Task: estimate the ML-HSE06 result for tetragonal Ag2 Ge1 S4 [I-42m].
Answer: estimated band gap Eg 0.00 eV